# Values estimated by a neural network for real and hypothetical materials (not first-principles results)

Crystal & Space group & Case & Functional & Remark & Result \\
\hline
K2PdF6 & Fm-3m & - & ML-r2SCAN & - & incompressibility 24.1 GPa \\
Pt$_{6}$Sm$_{3}$Sr$_{2}$ & Im-3m & (110) surface plane & an ML model of the study of adsorption in HSE06+D4 (starting from r2SCAN's structures) & - & E$_{ads}$(N) from HSE06+D4 -1.11 eV \\
trigonal HfS$_{2}$(0001)/tetragonal CuGaSe$_{2}$(101) interface & - & - & ML-r2SCAN+rVV10 with HSE06 band edges & - & valence band offset E$_{v}$(HfS$_{2}$) − E$_{v}$(CuGaSe$_{2}$) -1.06 eV \\
AsCoP & P2$_{1}$/c & (011) surface plane, from the bulk band edges & ML-HSE06 & - & VBM depth below vacuum 5.30 eV \\
F$_{6}$MgNaTl & R3m & T = 300 K & ML-r2SCAN+U & - & lattice thermal conductivity without isotope scattering 2.13 W/mK \\
junction between In$_{0.1875}$Ga$_{0.8125}$As$_{0.5625}$P$_{0.4375}$ and Hg$_{0.1875}$Mg$_{0.8125}$S$_{0.75}$Se$_{0.25}$ on a (001) Al$_{0.125}$Ga$_{0.875}$P substrate & - & - & ML-HSE06+SOC & this method failed a lab check & valence band offset E$_{v}$(In$_{0.1875}$Ga$_{0.8125}$As$_{0.5625}$P$_{0.4375}$) − E$_{v}$(Hg$_{0.1875}$Mg$_{0.8125}$S$_{0.75}$Se$_{0.25}$) 1.53 eV \\
F$_{2}$IIn & Cc & - & ML-G0W0 with spin-orbit coupling & - & estimated VBM–CBM gap 3.00 eV \\
CaNbNi$_{2}$ & P4/mmm & - & ML-r2SCAN & - & intraband plasma frequency 4.00 eV \\
YIr$_{2}$ contact on SiGe(110) & - & - & ML-r2SCAN & - & interfacial energy per unit area (γ$_{int}$) 0.09 J/m² \\
glassy Mg$_{0.49}$Si$_{0.37}$Ta$_{0.14}$O$_{1.58}$ & - & - & ML-r2SCAN & a learned potential made the glass & ΔE$_{form}$ -2.94 eV atom⁻¹ \\
amorphous Co76Ta12Sc12 & - & - & ML-r2SCAN & a learned potential made the glass & mass per unit volume 9.23 g cm⁻³ \\
amorphous SiO$_{2}$/HfO$_{2}$ interface modified by an oxide layer of 75 at.% Mo and 25 at.% Ta on a cation basis & - & - & ML-r2SCAN & a learned potential made the glass; this method failed a lab check; the HfO2 is largely crystalline & threshold voltage shift ΔV$_{th}$ -0.265 V \\
InNaSb$_{4}$ & Pnma & - & ML-r2SCAN+rVV10 & - & shear modulus μ 14.1 GPa \\
BiLu₀.₂₅Al₀.₇₅O₃/KTaO₃ heterojunction grown on LaAl₀.₂₅In₀.₇₅O₃(001) & - & - & an ML model of a dielectric-dependent hybrid+SOC & this method failed a lab check & valence band offset E$_{v}$(BiAl$_{0.75}$Lu$_{0.25}$O$_{3}$) − E$_{v}$(KTaO$_{3}$) 0.41 eV \\
GaS monolayer supported on HfN(100) & - & - & ML-r2SCAN+rVV10 with HSE06 band edges & this method failed a lab check & n-type Schottky barrier 0.57 eV \\
cubic NaCl(110)/cubic InSb(110) interface & - & - & ML-r2SCAN+rVV10 with HSE06 band edges & - & valence band offset E$_{v}$(NaCl) − E$_{v}$(InSb) -3.92 eV \\
B$_{12}$BaSn & Fm-3m & - & ML-r2SCAN & - & formation energy from the elements -0.16 eV atom⁻¹ \\
CdNiPd$_{2}$ & Cmmm & (001) surface plane & ML-r2SCAN & - & vacuum work function 4.25 eV \\
In2S3 & P-1 & (001) surface & ML-r2SCAN+D4 & - & VBM depth below vacuum 6.54 eV \\
Bi(0001) on an AlF$_{3}$(01−12) (rhombohedral trifluoride structure) substrate & - & - & ML-r2SCAN+rVV10 & this method failed a lab check & work of interfacial separation per unit area 0.23 J/m² \\
amorphous SiO$_{2}$/HfO$_{2}$ interface modified by an oxide layer of 75 at.% W and 25 at.% Dy on a cation basis & - & - & ML-r2SCAN & a learned potential made the glass; this method failed a lab check; the HfO2 is largely crystalline & threshold voltage shift ΔV$_{th}$ -0.201 V \\
Al$_{8}$La$_{3}$Sr & P-6 & - & ML-r2SCAN & - & shear modulus μ 40.3 GPa \\
NaZn(CO$_{3}$)(OH) & Pmn2$_{1}$ & O$_{i}$ center & ML-r2SCAN with HSE06 band edges & further charges may be stable & acceptor ionization energy (0/-1) 2.60 eV \\
Mg$_{4}$TiY$_{3}$ & P4/mmm & (110) surface plane & ML-r2SCAN & - & γ$_{surf}$ 1.06 J/m² \\
glassy Ni$_{0.61}$N$_{0.3}$Ti$_{0.09}$ & - & - & ML-r2SCAN & a learned potential made the glass & per-atom formation energy -0.11 eV atom⁻¹ \\
La$_{3}$RuSr & Pm-3m & - & ML-r2SCAN & - & shear modulus μ 16.3 GPa \\
β-Ga2O3/β-Al1.5Ga0.5O3 on β-AlIn0.5Ga0.5O3(−201) & - & - & an ML model of a dielectric-dependent hybrid+SOC & this method failed a lab check & valence band offset E$_{v}$(β-Ga$_{2}$O$_{3}$) − E$_{v}$(β-Al$_{1.5}$Ga$_{0.5}$O$_{3}$) 0.35 eV \\
α-BiTaO$_{4}$(010)/fluorite CaF$_{2}$(111) interface & - & - & ML-r2SCAN+rVV10 with HSE06 band edges & - & valence band offset E$_{v}$(BiTaO$_{4}$) − E$_{v}$(CaF$_{2}$) 3.63 eV \\
glassy As$_{0.42}$Se$_{0.4}$Ge$_{0.1}$Sb$_{0.08}$ & - & - & ML-r2SCAN+rVV10 & a learned potential made the glass & E-modulus 19.8 GPa \\
Al$_{4}$In$_{2}$IrNi & P-6m2 & - & ML-r2SCAN & - & estimated VBM–CBM gap 0.00 eV \\
monolayer SnO on IrO2(110) & - & - & ML-r2SCAN+rVV10 & - & unrelaxed work of separation W$_{sep}$ 2.11 J/m² \\
Pb$_{2}$S$_{3}$ & P4/nmm & - & ML-r2SCAN+rVV10 & - & static dielectric constant ε$_{0}$ 38.4 \\